Surrogate-model predictions

| compound | case | functional | binding energy (positive if they attract) (between neutral defects) [eV] |
|---|---|---|---|
| 4H-silicon carbide | B–Ga defect pair (BSi–GaC) | ML-HSE06 | 2.36 |